Si23Ge2 (space group I4122); ML-r2SCAN meta-GGA; high-frequency dielectric constant ε∞ (r2SCAN) 12.9
Cd (0001)/WSi2 (101) interface; ML-r2SCAN+rVV10 (remark: this method failed a lab check); interface separation energy 1.52 J/m²
As2 Ba1 Cd2 (space group P-3m1, trigonal); ML-r2SCAN+rVV10 (remark: without LO-TO splitting); highest phonon wavenumber at q = 0 (without LO–TO splitting) 165 1/cm
Ga0.5Al0.5N/In0.1875Al0.25Ga0.5625N heterojunction grown on GaN(0001); ML-HSE06 + SOC (remark: this method failed a lab check); ΔEc (In0.1875Al0.25Ga0.5625N relative to Al0.5Ga0.5N) -0.82 eV
Ga4 La3 (space group R-3, rhombohedral); ML-DFT (PBEsol); electron-phonon resistivity at 300 K 212 micro-ohm cm
B2O3-Al2O3-SiO2 glass (molar ratio 55:25.2:19.8); ML-r2SCAN meta-GGA (remark: a learned potential made the glass); static relative permittivity εr 4.41
MgAsAlO4 (space group Pmn21); ML-r2SCAN meta-GGA; shear elastic modulus 43.1 GPa
Li4 N3 V1 (space group Cc, monoclinic); ML-r2SCAN meta-GGA; mh 2.50 mₑ
Gd1 I1 Ni1 O6 (space group R3, rhombohedral); ML-r2SCAN meta-GGA; average electron effective mass 0.67 mₑ
PdCu3 on InGaP2(001); ML-r2SCAN with HSE06 band edges (remark: this method failed a lab check); Schottky barrier to the conduction band 0.88 eV
Ta2O5-doped Al2O3 glass (23 mol% Ta2O5); ML-r2SCAN+rVV10 (remark: a learned potential made the glass); mass density 4.79 g/cc
Ni (001)/TaSi2 (0001) interface; ML-r2SCAN+rVV10 (remark: this method failed a lab check); interface separation energy 5.14 J/m²